## K3MoO3Cl3 (space group R3, no. 146)
ML-DFT (r2SCAN) results
strongest infrared line's intensity: 1262 km/mol

## BaCa2(PO4)2 (space group R-3, no. 148)
ML-DFT (r2SCAN) results
strongest infrared line's intensity: 3561 km/mol

## Ba3TeO2 (space group P-3m1)
ML-r²SCAN+rVV10 and r²SCAN results
strongest infrared line's intensity: 2006 km/mol

## BaCo(SeO3)2 (space group C2/c, no. 15)
ML-r²SCAN and HSE06 results
strongest infrared line's intensity: 1333 km/mol

## gold zirconium selenide Au2ZrSe3 (space group C2/m, no. 12)
ML-DFT (r2SCAN) results
strongest infrared line's intensity: 340 km/mol

## strontium tin sulfide Sr5Sn4S13 (space group I4/mmm, no. 139)
ML-r²SCAN+rVV10 and r²SCAN results
strongest infrared line's intensity: 2364 km/mol

## PrHO (space group P4/nmm)
ML-DFT (r2SCAN) results
strongest infrared line's intensity: 2206 km/mol

## Ba2V(SO4)F3 (space group P-1, no. 2)
ML-r²SCAN+U and HSE06 results
strongest infrared line's intensity: 1013 km/mol

## SrAl2B2Te7 (space group Pmn2_1, no. 31)
ML-DFT (r2SCAN) results
strongest infrared line's intensity: 805 km/mol

## barium calcium tungstate (space group P2_1/c, no. 14)
ML-DFT (r2SCAN) results
strongest infrared line's intensity: 1503 km/mol

## Zn3Nb4(PO4)6 (space group P-1, no. 2)
ML-r²SCAN+U and HSE06 results
strongest infrared line's intensity: 4543 km/mol

## nickel orthosilicate (space group Pnma, no. 62)
ML-DFT (r2SCAN) results
strongest infrared line's intensity: 740 km/mol

## CsRbMg2O2F2 (space group P-1, no. 2)
ML-DFT (r2SCAN) results
strongest infrared line's intensity: 526 km/mol

## zinc orthotitanate (space group R-3, no. 148)
ML-DFT (r2SCAN) results
strongest infrared line's intensity: 1709 km/mol

## neodymium oxytelluride (space group I4/mmm, no. 139)
ML-DFT (r2SCAN) results
strongest infrared line's intensity: 2966 km/mol

## Ba2SeTe (space group R-3m, no. 166)
ML-DFT (r2SCAN) results
strongest infrared line's intensity: 350 km/mol

## cesium sodium selenide CsNaSe (space group P4/nmm, no. 129)
ML-r²SCAN+rVV10 and r²SCAN results
strongest infrared line's intensity: 166 km/mol

## Ba3GeSe (space group Pnma, no. 62)
ML-r²SCAN+rVV10 and r²SCAN results
strongest infrared line's intensity: 274 km/mol

## lutetium scandium oxide Lu3ScO6 (space group Cmc2_1, no. 36)
ML-DFT (r2SCAN) results
strongest infrared line's intensity: 1456 km/mol

## scandium platinum antimonide ScPtSb (space group F-43m, no. 216)
ML-DFT (r2SCAN) results
strongest infrared line's intensity: 260 km/mol

## Cr3GaGePtSe9 (space group P2_12_12_1, no. 19)
ML-r²SCAN and PBEsol+U results
strongest infrared line's intensity: 347 km/mol

## RuSb3O9 (space group P-1, no. 2)
ML-r²SCAN and HSE06 results
strongest infrared line's intensity: 2026 km/mol

## Sr3Sc2TeO9 (space group I4_1md, no. 109)
ML-DFT (r2SCAN) results
strongest infrared line's intensity: 2239 km/mol

## spinel Yb2MgS4
ML-r²SCAN+rVV10 and r²SCAN results
strongest infrared line's intensity: 1442 km/mol